{"compound": "CuPd4Zn5", "space_group": "P4/mmm", "method": "ML-r2SCAN", "energy of formation [eV per atom]": -0.49}
{"compound": "HoAg2BiSe2S2", "space_group": "I4_1md", "method": "ML-r2SCAN+rVV10", "energy of formation [eV per atom]": -0.88}